Surrogate-model predictions

beta-Ga2O3 in C2/m, Li atom occupying a Ga lattice site neighboring a vanadium interstitial defect
functional: ML-predicted hybrid DFT (HSE06)
association energy (Li_Ga′′ + vanadium_i^• -> (Li_Ga-vanadium_i)′, isolated defects minus complex): 1.7 eV

θ-Al2O3, As on Al's site next to Ge on Al's site
functional: surrogate HSE06
remark: shallow levels aren't counted
+1/-1 transition level relative to the CBM (downward): 1.51 eV

GeO2, -5 state of In substituting Ge and migrating via a Ge vacancy, rutile
functional: surrogate HSE06
migration barrier: 2.51 eV

monoclinic HfO2, P on Hf's site next to P on Hf's site
functional: ML-estimated HSE06
binding energy (attraction positive) for P_Hf(-1) + P_Hf(+1) → P_Hf–P_Hf(0): 1.29 eV

bixbyite In2O3, P_O-Ti_In complex
functional: ML-HSE06
E_B (neutral): 1.24 eV

zircon, ZrSiO4, C occupying one Zr site next to substitutional Sn on the Si site
functional: ML-HSE06
binding energy of the pair in charge state +1: 1.01 eV

bixbyite Sc2O3, 0 state of the C interstitial
functional: surrogate HSE06
migration enthalpy: 2.24 eV

zinc-blende InP in F-43m, Ga on P's site next to N on P's site
functional: ML-estimated HSE06
binding energy (positive if they attract) (Ga_P(+2) + N_P(0) → Ga_P–N_P(+2)): 0.46 eV

m-ZrO2, Ta at a site normally held by Zr immediately neighbouring P on the O sublattice
functional: ML-estimated HSE06
binding energy evaluated at mid-gap: 0.58 eV

hafnon (HfSiO4), nearest-neighbour pair of Ag substituting for Si and Sb substituting for Si
functional: estimated HSE06
reaction energy gain for Ag_Si(-1) + Sb_Si(+1) → Ag_Si–Sb_Si(0): 0.51 eV

4H-SiC, one Na atom in an interstitial position and one Ti atom in place of a host Si atom side by side
functional: estimated HSE06
remark: shallow levels aren't counted
(+1/0) level measured from the valence band maximum: 2.44 eV

rock-salt MgO, As_O-V_Mg pair
functional: estimated HSE06
binding energy at E_F = mid-gap: 1.29 eV

hexagonal BN, Mn interstitial next to the Se_N substitutional defect
functional: estimated HSE06
E_B (neutral): 1.53 eV

fluorite CeO2, B substituting for Ce paired with a vacancy on the O sublattice at nearest-neighbour distance
functional: surrogate HSE06
energy released by the reaction B_Ce(+1) + v_O(+2) → B_Ce–v_O(+3): 0.78 eV

wurtzite GaN, Hf_Ga-Na_Ga complex
functional: estimated HSE06
fixed-charge binding energy (q = 0): 0.72 eV

wurtzite AlN in P63mc, nearest-neighbour pair of a vacant N site and one Cl atom in place of a host N atom
functional: estimated HSE06
binding energy of the pair in charge state +3: -0.74 eV

zinc-blende GaAs, complex of Ta at a Ga site and a F atom at an interstitial site
functional: ML-HSE06
charge-neutral pair binding energy: 1.46 eV

wurtzite ZnO, nearest-neighbour configuration of Mn substituting for Zn and a single Li interstitial
functional: surrogate HSE06
binding energy evaluated at the conduction band's bottom: 0.08 eV

zinc-blende GaP in F-43m, single La atom replacing Ga immediately neighbouring the P vacancy
functional: ML-estimated HSE06
remark: shallow levels aren't counted
thermodynamic charge transition level (-1/-2) from the valence band: 2.01 eV

zinc-blende ZnTe, Mo_i^0
functional: ML-estimated HSE06
diffusion barrier: 0.98 eV

CdTe in F-43m, vacancy-mediated Hf_Cd (V_Cd partner) carrying total charge -2, zinc-blende
functional: surrogate r2SCAN
migration barrier: 1.38 eV

HfZrO4 in Pc, W-on-Hf substitution in the first coordination shell of Ti on the Hf sublattice, an ordered alloy
functional: ML-estimated HSE06
binding energy (positive if they attract) (Ti_Hf(-1) + W_Hf(-1) → Ti_Hf–W_Hf(-2)): -0.01 eV

Si, Cr substituting Si and migrating via a Si vacancy carrying total charge +1, diamond-cubic
functional: ML-HSE06
migration barrier: 1.57 eV

InGaZnO4 in P2/m, vacancy on the gallium site next to a zinc interstitial, an ordered alloy
functional: ML-predicted HSE06
remark: shallow levels aren't counted
thermodynamic charge transition level (+2/+1) from the valence band: 0.21 eV

hexagonal La2O3 in P-3m1, one Ge atom in place of a host La atom directly beside the Ta_La substitutional defect
functional: ML-HSE06
binding energy (attraction positive) for Ge_La(+1) + Ta_La(+2) → Ge_La–Ta_La(+3): 0.42 eV

CaF2, Sb_i [+5], fluorite-type
functional: ML-estimated HSE06
activation energy for migration: 2.92 eV

C, vacancy-mediated Zr_C (V_C partner) with charge 0, diamond-cubic
functional: ML-r2SCAN
kinetic barrier to long-range diffusion: 9.89 eV

zinc-blende ZnS, interstitially diffusing Ge, q = -2
functional: estimated r2SCAN
migration barrier: 0.93 eV

NiSi in Pnma, vacancy-assisted Al on Si sites (with V_Si), orthorhombic
functional: ML-predicted r2SCAN
migration barrier: 1.67 eV

Si3N4 in P63/m, O atom at an interstitial site carrying total charge +2, β-phase
functional: surrogate HSE06
migration energy: 1.47 eV

zinc-blende SiGe in F-43m, vanadium (V, which isn't a vacancy) on Si's site next to interstitial H, an ordered alloy
functional: ML-estimated HSE06
remark: shallow levels aren't counted
E_CBM - E(+/0): 1.01 eV

rhombohedral LaAlO3 in R-3c, C_La substitution beside C at a La site
functional: ML-HSE06
neutral-state association energy: 3.44 eV